Approximate values: calculated results with some random noise added.

For reference, the approximate hybrid DFT (HSE06) trap depth E$_c$ − E$_t$ (0/-) for a Sc$_{\mathrm{Zr}}$-Ta$_{\mathrm{Zr}}$ pair in monoclinic zirconia (P2$_1$/c, No. 14) is about 0.5 eV.
For an Al$_{\mathrm{C}}$-C$_{\mathrm{i}}$ pair in cubic diamond (carbon), the trap depth E$_c$ − E$_t$ (-/2-) at the approximate hybrid DFT (HSE06) level of theory is about 1.1 eV.
The approximate hybrid DFT (HSE06) functional places the donor ionization energy (+/0) for Lu on Hf's site in HfO2 (Pca21) (remark: the host may rearrange around Lu_Hf(+1)) at 5.97 eV.
Density functional theory with approximate hybrid DFT (HSE06) puts the trap depth E$_c$ − E$_t$ (2+/+) for a Si$_{\mathrm{Hf}}$-Cu$_{\mathrm{i}}$ pair in m-hafnium oxide at about 3.20 eV.
Property: trap depth E$_c$ − E$_t$ (2+/+); system: Ga on Zr's site next to Nb on Zr's site in monoclinic ZrO2 (P21/c) (remark: the host may rearrange around Ga_Zr–Nb_Zr(+2)); approximate hybrid DFT (HSE06) value: about 5.36 eV.
The trap depth E$_c$ − E$_t$ (0/-) obtained with approximate hybrid DFT (HSE06) for an Au$_{\mathrm{Si}}$-P$_{\mathrm{Si}}$ pair in Si (silicon) is 0.43 eV.
In the case of interstitial N in wurtzite GaN (P63mc), the trap depth E$_c$ − E$_t$ (3+/2+) from approximate hybrid DFT (HSE06) is 2.96 eV.
The short answer is that the approximate hybrid DFT (HSE06) donor ionization energy (+/0) for In on Si's site next to a vacancy of Si in diamond cubic Si (Fd-3m) is 0.87 eV.
Approximate hybrid DFT (HSE06) predicts the donor ionization energy (+/0) for Ga on Al's site next to Zr on Al's site in wurtzite AlN (P63mc) to be 1.30 eV.
As for a F$_{\mathrm{C}}$-v$_{\mathrm{Si}}$ pair in 4H-silicon carbide (P6$_3$mc, No. 186), the trap depth E$_c$ − E$_t$ (2+/+) with approximate hybrid DFT (HSE06) comes out at about 2.3 eV.
The table lists the approximate hybrid DFT (HSE06) trap depth E$_c$ − E$_t$ (0/-) for O on N's site next to O on N's site in h-BN (P63/mmc) as about 0.6 eV.
The trap depth E$_c$ − E$_t$ (2+/+) for a Mn$_{\mathrm{Ga}}$-N$_{\mathrm{i}}$ pair in GaN (gallium nitride), according to approximate hybrid DFT (HSE06), is about 2.91 eV.
Going by approximate hybrid DFT (HSE06), the trap depth E$_c$ − E$_t$ (-/2-) for a vacancy of Al next to a vacancy of O in θ-Al2O3 (C2/m) should be about 1.43 eV.
We report the approximate hybrid DFT (HSE06) trap depth E$_c$ − E$_t$ (3+/+) for an Al$_{\mathrm{Zr}}$-N$_{\mathrm{O}}$ pair in HfZrO$_4$ (HZO) (Pc, No. 7, atomically ordered alloy) as 3.34 eV.
Using approximate hybrid DFT (HSE06), we find that the trap depth E$_c$ − E$_t$ (0/-) for an As$_{\mathrm{Si}}$-Pt$_{\mathrm{Si}}$ pair in Si (silicon) is about 0.6 eV.
For an Au$_{\mathrm{Si}}$-C$_{\mathrm{i}}$ pair in Si (silicon) (remark: Au_Si–C_i(-1) can rearrange into a lower defect; Au_Si–C_i can rearrange into a lower defect), the trap depth E$_c$ − E$_t$ (0/-) expected from approximate hybrid DFT (HSE06) is 0.81 eV.
The trap depth E$_c$ − E$_t$ (-/2-) for the Si$_{\mathrm{Al}}$ defect in corundum (alumina) (remark: some electrons of Si_Al(-2) may be the host's own), according to approximate hybrid DFT (HSE06), is about 0.3 eV.
Using approximate hybrid DFT (HSE06), we find that the trap depth E$_c$ − E$_t$ (2+/+) for a Si$_{\mathrm{Ga}}$-O$_{\mathrm{i}}$ pair in InGaZnO$_4$ (IGZO) (P2/m, No. 10, atomically ordered alloy) is 2.49 eV.
